Within ML-r²SCAN, CaRu2MgSi (P3m1) is found to have a predicted energy gap of 0.00 eV.

a-Y$_{41.5}$O$_{50.9}$N$_{7.6}$ was studied in ML-r2SCAN+rVV10 (remark: a learned potential made the glass), where its formation energy equals -3.47 eV per atom.

the interface between Sb(0001) and CaMoO$_{4}$(001) was studied in ML-r2SCAN+rVV10 (remark: this method failed a lab check), where its work of separation W$_{sep}$ equals 0.27 J/m^2.

Within an ML model of a dielectric-dependent hybrid + spin-orbit coupling, SrHf0.25Ti0.75O3/CaZrO3 on K0.5Na0.5TaO3(001) (remark: this method failed a lab check) is found to have a ΔE$_{c}$ (CaZrO$_{3}$ relative to SrHf$_{0.25}$Ti$_{0.75}$O$_{3}$) of 2.04 eV.

Within ML-r2SCAN+rVV10 with HSE06 band edges, phosphorus replacing sulfur in DyKS$_{2}$ (R$\bar{3}$m, #166) (remark: further charges may be stable; 4f levels left out) is found to have an ε(0/+) − E$_{v}$ of 0.84 eV.

Within ML-r2SCAN with HSE06 band edges, Pt3Sn on AlGaAs2(110) (remark: this method failed a lab check) is found to have an n-type SBH of 0.91 eV.

I$\bar{4}$2d AgAlSe$_{2}$(101) on Im$\bar{3}$ IrAs$_{3}$(100) was studied in ML-r2SCAN+rVV10 with HSE06 band edges, where its ΔE$_{v}$ (AgAlSe$_{2}$ relative to IrAs$_{3}$) equals -1.51 eV.

Within ML-r2SCAN+rVV10, a-Si-Ta-Nb-O (cation ratio Si:Ta:Nb = 73:19:8) (remark: a learned potential made the glass) is found to have an elastic modulus (E) of 65 GPa.

Ba$_{3}$Ge$_{2}$ (P4$_{3}$2$_{1}$2, #96) was studied in ML-r²SCAN (remark: without LO-TO splitting), where its highest optical phonon frequency at Γ equals 175 1/cm.

monolayer MoSSe (S side down) on HfN(100) was studied in ML-r2SCAN+rVV10 with HSE06 band edges (remark: this method failed a lab check), where its n-type SBH equals 0.36 eV.

Within ML-r²SCAN, CuSe$_{2}$/ZnSe(001) is found to have an interface energy per unit area of 0.52 J/m^2.

a film of I$\bar{4}$2d ZnSnAs$_{2}$(110) on P4$_{2}$/mnm MgF$_{2}$(110) was studied in ML-r2SCAN+rVV10 (remark: this method failed a lab check), where its work of separation W$_{sep}$ equals 0.42 J/m^2.

The (11-20) surface of KTe2In3 (P6/mmm) was studied in ML-r²SCAN, where its work function equals 3.63 eV.

Within ML-r²SCAN, Ac3FeC3O2 (R3) is found to have a low-frequency dielectric constant of 27.7.

Within ML-r2SCAN+rVV10 with HSE06 band edges, Pna2$_{1}$ ZnGeN$_{2}$(010) on C2/c CaGa$_{4}$O$_{7}$(100) is found to have a ΔE$_{v}$ (ZnGeN$_{2}$ relative to CaGa$_{4}$O$_{7}$) of 1.03 eV.

In0.875Ga0.125P/ZnS0.8125Te0.1875 on ZnS(110) was studied in ML-HSE06 + spin-orbit coupling (remark: this method failed a lab check), where its ΔE$_{v}$ (In$_{0.875}$Ga$_{0.125}$P relative to ZnS$_{0.8125}$Te$_{0.1875}$) equals 0.72 eV.

amorphous Ti79La21 oxide was studied in ML-r2SCAN with HSE06's shift (remark: a learned potential made the glass; this method failed a lab check), where its predicted E$_{g}$ (Tauc) equals 4.18 eV.

bilayer FeTe was studied in ML-r2SCAN+rVV10 (remark: this method failed a lab check), where its ideal work of separation equals 0.324 J/m^2.

amorphous silicon-arsenic-tellurium (47 at.% Si, 41 at.% As and 12 at.% Te) was studied in ML-r2SCAN+rVV10 (remark: a learned potential made the glass), where its material density equals 3.88 g/cm³.

Within ML-r²SCAN, Sb$_{2}$GaTeS$_{2}$ (P1, #1) is found to have an average electron effective mass of 0.51 mₑ.

The (100) surface of Ca3V2O8 (Fddd) was studied in ML-r²SCAN, where its ionization energy equals 6.73 eV.

Within an ML model of a dielectric-dependent hybrid + spin-orbit coupling, β-Al$_{0.75}$In$_{0.25}$GaO$_{3}$/β-(Al$_{0.25}$Ga$_{0.75}$)$_{2}$O$_{3}$, coherently strained to (010)-oriented β-AlGaO$_{3}$ (remark: this method failed a lab check) is found to have a ΔE$_{v}$ (β-Al$_{0.75}$In$_{0.25}$GaO$_{3}$ relative to β-Al$_{0.5}$Ga$_{1.5}$O$_{3}$) of -0.01 eV.

GaIn$_{17}$Te$_{21}$S$_{6}$ (P4/nmm, #129) was studied in ML-r²SCAN, where its formation energy per atom equals -0.48 eV per atom.

Within ML-r²SCAN, W$_{2}$Ta$_{2}$Li$_{2}$Sr$_{3}$O$_{15}$ (I4/mmm, #139) is found to have a shear modulus of 67 GPa.